Machine-learned estimates follow: all values approximate what the named method would give, and none is a calculation or measurement. Some random noise has been added.

With the surrogate r2SCAN functional, the bulk-to-interface transfer energy (dopant energy at the best interface site minus that in the semiconductor) for substitutional Be placed at the Rh2Si-on-SiGe(001) interface (remark: an idealized interface) works out to -1.07 eV.
[surrogate r2SCAN] The interface segregation energy (lowest-energy interface site minus semiconductor bulk site) for the Mn interstitial at the interface that Ge(111) forms with MoSi2 (remark: an idealized interface) is -3.33 eV.
Here the binding energy (drop in energy from two distant neutral defects to one neutral pair) for substitutional Na on the Al site and Se occupying one O site side by side in Al2O3 (R-3c) is given by surrogate HSE06 as 1.2 eV.
For the first-neighbour pair formed by P substituting for N and a single Nb atom replacing Si in β-Si3N4, surrogate HSE06 gives the binding energy (neutral pair relative to its separate neutral parts, positive if bound) as 0.4 eV.
For Bi on a host lattice site at an interface site in the W/SiGe(001) stack (remark: an idealized interface), the surrogate r2SCAN interface segregation energy is -0.37 eV.
Method: surrogate r2SCAN; property: work of separation (relaxed, with the impurity staying on whichever surface gives the lower energy); structure: Au(001) on rock salt-type MgO(001) with 12.6 S atoms per square nanometre trapped beneath the film (remark: not checked against measurements); value: 0.2 J/m².
Within the surrogate HSE06 approximation, the neutral-state binding energy for S on the Si sublattice next to the Li_Ge substitutional defect in SiGe takes the value about 3.5 eV.
Note that the surrogate r2SCAN segregation energy per dopant atom for amorphous La0.6Al0.4O1.5 on Ge(001) with the Mn interstitial at the interface (remark: an idealized interface; a learned potential made the glass) is -2.1 eV.
The surrogate HSE06 data give the pair stabilization energy (energy saved by combining two neutral defects into a neutral complex) for the nearest-neighbour pair of an interstitial Ta atom and Ta on the Ge sublattice in SiGe, ordered as zinc blende (the real alloy is random) as about 2.06 eV.
Here the work of separation (relaxed, with the impurity staying on whichever surface gives the lower energy) for the Au(111)/X2 oxyorthosilicate-type Y2SiO5(-111) boundary decorated with C at an areal density of 4.0 nm^-2 (remark: this method failed a lab check: a work of adhesion's change between two substrates) is given by surrogate r2SCAN+rVV10 as 0.5 J/m².
Surrogate HSE06 | a single Mn atom replacing Ga in the first coordination shell of interstitial Pt in InGaZnO4 (P2/m) | binding energy (separated minus paired, all defects neutral) | -0.1 eV
The surrogate r2SCAN result for the work of adhesion (energy per area to part the interface into relaxed surfaces, leaving the impurity where the energy is lower) of Cr(110) on TaN-ended ε-TaN-type TaN(11-21) with 4.3 atoms of B per square nanometre trapped beneath the film (remark: not checked against measurements) is 3.8 J/m².
System: an extra vanadium atom between lattice sites at the Si(001) face beneath a layer of Cu (remark: an idealized interface); functional: surrogate r2SCAN; interfacial dopant segregation energy: -1.39 eV.
Estimated work of separation for the W(110)/NbC(110) (rock salt structure) stack with Mn at 0.58 monolayer coverage between the layers (remark: this method has passed no lab check, and failed one on pairs that react) (surrogate r2SCAN+rVV10): 5.9 J/m².
Estimated pair binding strength (energy by which the neutral pair lies below its separate neutral constituents) for rutile GeO2 containing F on the O sublattice and an extra Pd atom between lattice sites as nearest neighbours (surrogate HSE06): about 0.88 eV.
